## K<sub>2</sub>Ag<sub>2</sub>PdTe<sub>3</sub> [I4mm, No. 107]
ML-DFT (r2SCAN) results
modulus of elasticity in shear: 11.4 GPa

## bismuth thioiodide [Pnma, No. 62], Te substituting for I (Te<sub>I</sub>)
ML-r2SCAN+rVV10 with HSE06 band edges results
remark: further charges may be stable
E(0/-) - E<sub>VBM</sub>: 0.77 eV

## Si<sub>3</sub>Tc<sub>5</sub>AgF<sub>2</sub> [P321, No. 150]
ML-DFT (r2SCAN) results
plasma frequency: 2.29 eV

## Sr<sub>6</sub>Gd<sub>4</sub>In<sub>5</sub>Ge<sub>10</sub> [I-42d, No. 122]
ML-DFT (r2SCAN) results
bulk modulus B: 51.0 GPa

## In<sub>0.0625</sub>Al<sub>0.75</sub>Ga<sub>0.1875</sub>N/AlN, strained to ZnO (0001)
ML-HSE06+SOC results
remark: this method failed a lab check
valence band offset E<sub>v</sub>(In<sub>0.0625</sub>Al<sub>0.75</sub>Ga<sub>0.1875</sub>N) − E<sub>v</sub>(AlN): 0.06 eV

## Ba0.5Sr0.5TiO3/SrZrO3 on Sr0.5Pb0.5SnO3(001)
an ML model of a dielectric-dependent hybrid+SOC results
remark: this method failed a lab check
conduction band offset E<sub>c</sub>(SrZrO<sub>3</sub>) − E<sub>c</sub>(Ba<sub>0.5</sub>Sr<sub>0.5</sub>TiO<sub>3</sub>): 1.87 eV

## B2TeS2 [I41md], (110) surface, from the bulk band edges
ML-hybrid DFT (HSE06) results
VBM depth below vacuum: 5.62 eV

## hexagonal Ti<sub>3</sub>AlC<sub>2</sub>(0001) grown on cubic ScSe(100)
ML-r2SCAN+rVV10 results
remark: this method failed a lab check
separation work: 2.42 J m-2

## BL AgC<sub>2</sub>S<sub>2</sub>O<sub>6</sub>F<sub>6</sub>
ML-r2SCAN+rVV10 results
remark: this method failed a lab check
interfacial work of separation: 0.157 J m-2

## MnTiV<sub>4</sub>O<sub>12</sub> (1 1 -1) [C2, No. 5], from the bulk band edges
ML-hybrid DFT (HSE06) results
VBM depth below vacuum: 7.83 eV

## Zr<sub>3</sub>Ir<sub>2</sub>Au<sub>4</sub> [C2/m, No. 12]
ML-DFT (r2SCAN) results
estimated energy band gap: 0.00 eV

## BL HfS<sub>2</sub>
ML-r2SCAN+rVV10 results
remark: this method failed a lab check
interfacial work of separation: 0.273 J m-2

## cubic NbRuSb(110) with an orthorhombic CsCuO(110) overlayer
ML-r2SCAN+rVV10 with HSE06 band edges results
valence band offset E<sub>v</sub>(CsCuO) − E<sub>v</sub>(NbRuSb): -0.37 eV

## BL Fe(OH)<sub>2</sub>
ML-r2SCAN+rVV10 results
remark: this method failed a lab check
interfacial work of separation: 0.590 J m-2

## Rb<sub>6</sub>H<sub>4</sub>Se [Cmcm, No. 63]
ML-r2SCAN+rVV10 results
estimated energy band gap: 2.76 eV

## amorphous Ge58La22S20
ML-r2SCAN with HSE06's shift results
remark: a learned potential made the glass; this method failed a lab check
estimated Tauc optical gap: 1.20 eV

## Mg(XeF<sub>2</sub>)<sub>2</sub>(AsF<sub>6</sub>)<sub>2</sub> [Pbam, No. 55]
ML-r2SCAN+rVV10 results
effective mass of holes: 10.5 mₑ

## Bi<sub>3</sub>AlO<sub>6</sub> [P-1, No. 2], Al–Bi antisite pair, charge: 0
ML-DFT (r2SCAN) results
energy cost of swapping two nearby atoms: 1.93 eV

## TaTe<sub>5</sub> (0 1 0) [Cmcm, No. 63]
ML-r2SCAN+D4 results
work function Φ: 4.20 eV

## R3c BaB2O4(11-20) on Fm-3m CsF(100)
ML-r2SCAN+rVV10 results
remark: this method failed a lab check
separation work: 0.62 J m-2

## Ag<sub>3</sub>Ni<sub>4</sub>SbO<sub>8</sub> [C2/m, No. 12]
ML-r2SCAN+U results
modulus of elasticity in shear: 40.7 GPa

## β-AlGaO<sub>3</sub>/β-Al<sub>1.5</sub>In<sub>0.5</sub>O<sub>3</sub>, strained to β-Ga<sub>2</sub>O<sub>3</sub> (010)
an ML model of a dielectric-dependent hybrid+SOC results
remark: this method failed a lab check
valence band offset E<sub>v</sub>(β-AlGaO<sub>3</sub>) − E<sub>v</sub>(β-Al<sub>1.5</sub>In<sub>0.5</sub>O<sub>3</sub>): 0.24 eV

## TiPt<sub>3</sub> [Pmmn, No. 59]
ML-DFT (r2SCAN) results
bulk modulus B: 255 GPa

## C<sub>28</sub>H<sub>29</sub>ClCuN<sub>3</sub>O<sub>4</sub> [P1, No. 1], H–C antisite pair, charge: 0
ML-DFT (r2SCAN) results
energy cost of swapping two nearby atoms: 0.53 eV